Estimates for ideal, clean interfaces

With ML-predicted r2SCAN+rVV10, we obtain for the Fd-3m Ag2MoO4 (111)/F-43m BAs (111)B interface a separation work of 1.6 J m⁻².
Calculations on the I4/mmm In (001)/Pnma IrSi (101) interface with ML-predicted r2SCAN+rVV10 yield a separation work of 1.9 J m⁻².
With ML-predicted r2SCAN+rVV10, we obtain for R-3m RbTmO2(10-14) on F-43m InAs(110) a separation work of 0.5 J m⁻².
Calculations on the P4/mbm Ta3B2 (110)/Cmcm SrSn (010) interface with ML-predicted r2SCAN+rVV10 yield a separation work of 1.9 J m⁻².
Calculations on the Pm-3m Pd3Sn (110)/Fd-3m Ge (110) interface with ML-predicted r2SCAN+rVV10 (remark: this method failed a lab check: work of separation) yield a separation work of 2.7 J m⁻².
With ML-predicted r2SCAN+rVV10, we obtain for the P-6m2 TaN (10-10)/R-3c Zr3O (11-23) interface a separation work of 3.9 J m⁻².
With ML-predicted r2SCAN+rVV10, we obtain for the Fd-3m NdMg2 (110)/F-43m InP (110) interface (remark: this method failed a lab check: work of separation) a separation work of 2 J m⁻².
Calculations on the Fm-3m Ir (110)/I-43d Y2C3 (110) interface with ML-predicted r2SCAN+rVV10 yield a separation work of 4.2 J m⁻².